Output of a DFT surrogate for possibly hypothetical materials

When the MgS₀.₃₁₂₅Te₀.₆₈₇₅/MgS₀.₄₃₇₅Te₀.₅₆₂₅ interface grown on MgS₀.₃₁₂₅Te₀.₆₈₇₅(001) is calculated with ML-HSE06+SOC (remark: this method failed a lab check), the hole barrier from the first layer into the second is 0.1 eV.
When the In₀.₃₇₅Ga₀.₆₂₅As₀.₈₁₂₅P₀.₁₈₇₅/GaAs interface grown on GaAs(110) is calculated with ML-HSE06+SOC (remark: this method failed a lab check), the hole barrier from the first layer into the second is 0.1 eV.
We ran ML-HSE06+SOC on Si0.5Ge0.5/Si0.3125Ge0.6875 on Si(001) (remark: this method failed a lab check) and found that its hole barrier from the first layer into the second is -0.2 eV.
We ran ML-HSE06+SOC on the In₀.₅Al₀.₅As₀.₃₇₅P₀.₆₂₅/In₀.₄₃₇₅Ga₀.₅₆₂₅As₀.₇₅Sb₀.₂₅ interface grown on GaAs(001) (remark: this method failed a lab check) and found that its hole barrier from the first layer into the second is -1.0 eV.